Properties predicted by machine learning for materials that may not exist:

With an ML model of a dielectric-dependent hybrid + spin-orbit coupling, we obtain for CaZr0.5Hf0.5O3/SrSnO3 on PbSnO3(001) (remark: this method failed a lab check) a VBO (CaZr$_{0.5}$Hf$_{0.5}$O$_3$ − SrSnO$_3$) of 0.2 eV.
With an ML model of a dielectric-dependent hybrid + spin-orbit coupling, we obtain for the β-AlIn$_{0.25}$Ga$_{0.75}$O$_3$/β-Ga$_2$O$_3$ interface (substrate: β-AlGaO$_3$(010)) (remark: this method failed a lab check) a VBO (β-AlIn$_{0.25}$Ga$_{0.75}$O$_3$ − β-Ga$_2$O$_3$) of 0.0 eV.
With an ML model of a dielectric-dependent hybrid + spin-orbit coupling, we obtain for YScO3/KTa0.5Nb0.5O3 on NaTa0.25Nb0.75O3(001) (remark: this method failed a lab check) a VBO (YScO$_3$ − KTa$_{0.5}$Nb$_{0.5}$O$_3$) of 0.1 eV.
With an ML model of a dielectric-dependent hybrid + spin-orbit coupling, we obtain for the Ba$_{0.5}$Sr$_{0.5}$Zr$_{0.5}$Hf$_{0.5}$O$_3$/Sr$_{0.5}$Pb$_{0.5}$SnO$_3$ interface (substrate: KNbO$_3$(001)) (remark: this method failed a lab check) a VBO (Ba$_{0.5}$Sr$_{0.5}$Zr$_{0.5}$Hf$_{0.5}$O$_3$ − Sr$_{0.5}$Pb$_{0.5}$SnO$_3$) of -0.9 eV.
With an ML model of a dielectric-dependent hybrid + spin-orbit coupling, we obtain for the LiTa$_{0.5}$Nb$_{0.5}$O$_3$/Ba$_{0.5}$Ca$_{0.5}$SnO$_3$ interface (substrate: CaSnO$_3$(001)) (remark: this method failed a lab check) a VBO (LiTa$_{0.5}$Nb$_{0.5}$O$_3$ − Ba$_{0.5}$Ca$_{0.5}$SnO$_3$) of 0.7 eV.
Calculations on the BaSnO$_3$/Sr$_{0.5}$Ca$_{0.5}$Sn$_{0.25}$Ti$_{0.75}$O$_3$ interface (substrate: KNbO$_3$(001)) with an ML model of a dielectric-dependent hybrid + spin-orbit coupling (remark: this method failed a lab check) yield a VBO (BaSnO$_3$ − Sr$_{0.5}$Ca$_{0.5}$Sn$_{0.25}$Ti$_{0.75}$O$_3$) of -0.5 eV.
With an ML model of a dielectric-dependent hybrid + spin-orbit coupling, we obtain for the β-AlGaO$_3$/β-Ga$_2$O$_3$ interface (substrate: β-Al$_{0.25}$Ga$_{1.75}$O$_3$(001)) (remark: this method failed a lab check) a VBO (β-AlGaO$_3$ − β-Ga$_2$O$_3$) of -0.1 eV.
Calculations on the PbZr$_{0.5}$Ti$_{0.5}$O$_3$/SrSnO$_3$ interface (substrate: SrHfO$_3$(001)) with an ML model of a dielectric-dependent hybrid + spin-orbit coupling (remark: this method failed a lab check) yield a VBO (PbZr$_{0.5}$Ti$_{0.5}$O$_3$ − SrSnO$_3$) of 1.5 eV.
With an ML model of a dielectric-dependent hybrid + spin-orbit coupling, we obtain for β-AlIn0.5Ga0.5O3/β-Al0.75In0.5Ga0.75O3 on β-Al0.5In0.25Ga1.25O3(010) (remark: this method failed a lab check) a VBO (β-AlIn$_{0.5}$Ga$_{0.5}$O$_3$ − β-Al$_{0.75}$In$_{0.5}$Ga$_{0.75}$O$_3$) of -0.1 eV.
Calculations on the β-Ga$_2$O$_3$/β-AlGaO$_3$ interface (substrate: β-Al$_{1.25}$Ga$_{0.75}$O$_3$(001)) with an ML model of a dielectric-dependent hybrid + spin-orbit coupling (remark: this method failed a lab check) yield a VBO (β-Ga$_2$O$_3$ − β-AlGaO$_3$) of 0.1 eV.
Calculations on BiInO3/Ba0.5Ca0.5TiO3 on K0.5Na0.5TaO3(001) with an ML model of a dielectric-dependent hybrid + spin-orbit coupling (remark: this method failed a lab check) yield a VBO (BiInO$_3$ − Ba$_{0.5}$Ca$_{0.5}$TiO$_3$) of 0.7 eV.
Calculations on PbZr0.25Ge0.75O3/LaGa0.5In0.5O3 on Na0.5Ag0.5NbO3(001) with an ML model of a dielectric-dependent hybrid + spin-orbit coupling (remark: this method failed a lab check) yield a VBO (PbZr$_{0.25}$Ge$_{0.75}$O$_3$ − LaGa$_{0.5}$In$_{0.5}$O$_3$) of 0.8 eV.
With an ML model of a dielectric-dependent hybrid + spin-orbit coupling, we obtain for the β-Al$_{1.25}$In$_{0.25}$Ga$_{0.5}$O$_3$/β-(In$_{0.125}$Ga$_{0.875}$)$_2$O$_3$ interface (substrate: β-Al$_{0.25}$Ga$_{1.75}$O$_3$($\bar{2}$01)) (remark: this method failed a lab check) a VBO (β-Al$_{1.25}$In$_{0.25}$Ga$_{0.5}$O$_3$ − β-In$_{0.25}$Ga$_{1.75}$O$_3$) of -0.3 eV.
Calculations on β-AlIn0.25Ga0.75O3/β-AlIn0.5Ga0.5O3 on β-Ga2O3(−201) with an ML model of a dielectric-dependent hybrid + spin-orbit coupling (remark: this method failed a lab check) yield a VBO (β-AlIn$_{0.25}$Ga$_{0.75}$O$_3$ − β-AlIn$_{0.5}$Ga$_{0.5}$O$_3$) of -0.3 eV.
Calculations on the PbTiO$_3$/KTa$_{0.75}$Sb$_{0.25}$O$_3$ interface (substrate: PbTiO$_3$(001)) with an ML model of a dielectric-dependent hybrid + spin-orbit coupling (remark: this method failed a lab check) yield a VBO (PbTiO$_3$ − KTa$_{0.75}$Sb$_{0.25}$O$_3$) of 1.5 eV.
Calculations on the CaTiO$_3$/CaSnO$_3$ interface (substrate: AgNbO$_3$(001)) with an ML model of a dielectric-dependent hybrid + spin-orbit coupling (remark: this method failed a lab check) yield a VBO (CaTiO$_3$ − CaSnO$_3$) of 0.9 eV.